Surrogate-model predictions

1. SiC [P63mc], vacancy-mediated Hf diffusion, 4H, on C's site, paired with a vacancy of C, charge +1: ML-predicted r2SCAN hopping barrier for long-range diffusion 5.5 eV
2. ZrO2 [P21/c], Ti migration by the interstitial mechanism, monoclinic, charge 0: ML-predicted r2SCAN kinetic barrier to long-range diffusion 2.52 eV
3. HfO2, Y_Hf bound to a nearest-neighbour Hf vacancy in charge state -5, monoclinic: estimated HSE06 migration barrier 2.75 eV